# Neural-network predictions for materials that may not exist (not first-principles results)

When YBe2F7 (Pa-3) is calculated with ML-PBEsol, the formation energy is -3.53 eV/atom.

When K2FeMoF7 (I422) is calculated with ML-HSE06, the formation energy is -2.78 eV/atom.